{"compound": "Mg5SiY2", "space_group": "P42/m, No. 84", "method": "ML-r2SCAN", "perceptual lightness L*": 82.2}
{"compound": "Zn3FeGaO6", "space_group": "R-3c, No. 167", "system": "evaluated at temperature T = 300 K", "method": "ML-r2SCAN+U", "lattice contribution to the thermal conductivity [W/(m K)]": 14.6}